Approximate values: calculated results with some random noise added.

According to approximate DFT-r2SCAN, the segregation energy from bulk Ge for the Cl interstitial at the interface between Ge and the Si(001) substrate (sheet concentration of 0.84×10¹⁴ atoms/cm²) (remark: another sort of site lies lower) equals about -0.29 eV.
With approximate DFT-HSE06, the bulk-to-interface segregation energy ΔE_seg (GaN bulk reference) for Sn replacing Al or Ga at the interface of Al0.25Ga0.75N grown on GaN(0001) (sheet concentration of 2.85×10¹⁴ atoms/cm²) is 0.0 eV.
For the segregation energy from bulk Ge of interstitial copper at the interface of germanium grown on (001)-oriented Si0.25Ge0.75 (sheet concentration of 1.59×10¹⁴ atoms/cm²) (remark: another sort of site lies lower; the alloy is an ordered stand-in), approximate DFT-HSE06 yields about -0.05 eV.
Question: For F as an interstitial at the interface of In0.25Ga0.75As on GaAs(001) (0.78×10¹⁴ per cm²), what is the bulk-to-interface segregation energy ΔE_seg (GaAs bulk reference) in approximate DFT-r2SCAN? Answer: -0.1 eV.
The bulk-to-interface segregation energy ΔE_seg (Si0.5Ge0.5 bulk reference) that approximate DFT-r2SCAN assigns to substitutional B on Ge or Si sites at the Si0.5Ge0.5/Si(001) interface (sheet concentration of 0.84×10¹⁴ atoms/cm²) (remark: the alloy is an ordered stand-in) is about 0.04 eV.
The segregation energy from bulk Si obtained with approximate DFT-r2SCAN for As_Si at the GaP/Si(001) heterointerface (sheet concentration of 0.84×10¹⁴ atoms/cm²) is -0.1 eV.
The approximate DFT-HSE06 value of the segregation energy from bulk Ge for C_Ge at the GaAs/Ge(001) heterointerface (sheet concentration of 1.55×10¹⁴ atoms/cm²) is -0.3 eV.
